Crystal & Symmetry & Method & Hole-band spin splitting [meV] \\
\hline
CsYb$_3$Br$_3$Cl$_4$ & P$\bar{3}$1c & ML-r²SCAN+SOC & 0.00 \\